formula	symmetry	case	theory	γ_surf [J m-2]
RbAu2	I4/mmm	(111) surface	ML-r²SCAN	0.26
cesium copper nickel hydride Cs4CuNiH4	I4/mmm	(211) surface plane	ML-r2SCAN+rVV10	0.21
Te5O2	C2/c	(100) surface plane	ML-r2SCAN+rVV10	0.22
Sr7Bi8O24	R32	(11-20) surface	ML-r2SCAN+rVV10	0.85
Nb3C2S	P63/mmc	(0001) surface	ML-r2SCAN+rVV10	1.31
GdPtSn3 intermetallic	I4mm	(112) surface plane	ML-r²SCAN	0.56
TiMn7	I4/mmm	(100) surface	ML-GGA-PBEsol	3.13
silver mercury indium sulfide Ag2HgIn2S5	C2	(42-1) surface plane	ML-r²SCAN	0.41